Estimated by a model fitted to DFT

2H-moly disulfide, (P_{S} + Si_{Mo}) complex by ML-predicted HSE06 hybrid DFT -> binding energy Eb (> 0 is attractive) for (P_{S}–Si_{Mo})′ from P_{S}′ + Si_{Mo}^{×} 0.43 eV
elemental silicon-I, (Sc_{Si} + V_{Si}) complex by ML-HSE06 hybrid DFT -> binding energy Eb (> 0 is attractive) for (Sc_{Si}–V_{Si})′′ from Sc_{Si}′ + V_{Si}′ 1.85 eV
4H-carborundum (space group P6_3mc, No. 186), (Ba_{Si} + Li_{i}) complex by ML-HSE06 hybrid DFT -> binding energy Eb (> 0 is attractive) for Fermi level at the valence band maximum 0.28 eV
hexagonal lanthanum sesquioxide, (Ta_{La} + V_{O}) complex by estimated HSE06 hybrid DFT -> binding energy Eb (> 0 is attractive) for Fermi level in the middle of the gap 0.17 eV
cubic yttrium sesquioxide (space group Ia-3, No. 206), (K_{i} + Na_{i}) complex by surrogate HSE06 hybrid DFT -> binding energy Eb (> 0 is attractive) for (K_{i}–Na_{i})^{×} from K_{i}^{×} + Na_{i}^{×} 0.45 eV
ZB gallium monoarsenide, pair made of zirconium substituting for gallium and a vanadium interstitial defect by ML-estimated HSE06 hybrid DFT -> binding energy Eb (> 0 is attractive) for (Zr_{Ga}–vanadium_{i})^{•} from Zr_{Ga}^{•} + vanadium_{i}^{×} 0.3 eV
α-aluminum(III) oxide (space group R-3c, No. 167), (Sn_{Al} + Cu_{i}) complex by ML-predicted HSE06 hybrid DFT -> binding energy Eb (> 0 is attractive) for (Sn_{Al}–Cu_{i})^{•••} from Sn_{Al}^{•} + Cu_{i}^{••} -0.9 eV
cubic magnesium monoxide (MgO) (space group Fm-3m, No. 225), (Na_{Mg} + F_{i}) complex by estimated HSE06 hybrid DFT -> binding energy Eb (> 0 is attractive) for neutral pair from neutral constituents 1.49 eV